These calculated values have been blurred a little, so none is exact

2H-MoS2 in P63/mmc, single Mo vacancy as a nearest neighbour of the Ta_Mo substitutional defect | approximate HSE06 | ε(0/-1) above the valence band maximum 0.12 eV
monoclinic HfO2, complex of a F_O substitution and an extra, interstitial N atom | approximate HSE06 (remark: F_O–N_i can rearrange into a lower defect) | transition level above valence band (+2/0) 2.22 eV
β-Si3N4, Al_Si-Mg_Si pair | approximate HSE06 (remark: the host may rearrange around Al_Si–Mg_Si(+1)) | +1/0 level relative to the VBM -0.07 eV
wurtzite GaN, Ca on Ga's site next to a vacancy of Ga | approximate HSE06 (remark: Ca_Ga–v_Ga(+2) can rearrange into a lower defect; the host may rearrange around Ca_Ga–v_Ga(+2); Ca_Ga–v_Ga(+1) can rearrange into a lower defect; the host may rearrange around Ca_Ga–v_Ga(+1); Ca_Ga–v_Ga can rearrange into a lower defect) | energy of the +2/+1 transition above the valence band top 0.94 eV
zinc-blende GaAs, B at a Ga site paired with a Cu_Ga substitution | approximate HSE06 | location of ε(-1/-2) above the valence band edge 0.5 eV
hexagonal GeO2, Si_Ge-Y_Ge complex | approximate HSE06 (remark: Si_Ge–Y_Ge can rearrange into a lower defect) | 0/-1 ionization level above the VBM 1.86 eV
cubic Y2O3, N on O's site next to a vacancy of O | approximate HSE06 | transition level above valence band (+1/0) 3.83 eV
α-Al2O3, Mg in place of one Al atom next to a vacant Al site | approximate HSE06 (remark: Mg_Al–v_Al(0) can rearrange into a lower defect; Mg_Al–v_Al can rearrange into a lower defect) | thermodynamic 0/-1 level above the valence band 1.33 eV
monoclinic Ga2O3, complex of Fe substituting for Ga and one C atom in place of a host O atom at nearest-neighbour separation | approximate HSE06 (remark: the host may rearrange around C_O–Fe_Ga(+5); C_O–Fe_Ga(+5) may not be converged) | ε(+5/+3) referenced to the valence band edge 1.53 eV
4H-SiC, first-neighbour pair formed by a single Si vacancy and the As_Si substitutional defect | approximate HSE06 (remark: As_Si–v_Si can rearrange into a lower defect) | -1/-2 level, VBM-referenced 2.33 eV
hafnon, HfSiO4, F_O-V_Si pair | approximate HSE06 (remark: the host may rearrange around F_O–v_Si(0); F_O–v_Si can rearrange into a lower defect) | ε(0/-3) referenced to the valence band edge 2.81 eV
h-BN in P63/mmc, 1NN complex of a vacant B site with the Si_B substitutional defect | approximate HSE06 (remark: Si_B–v_B(+1) has rearranged away from the named sites) | thermodynamic +1/0 level above the valence band 1.45 eV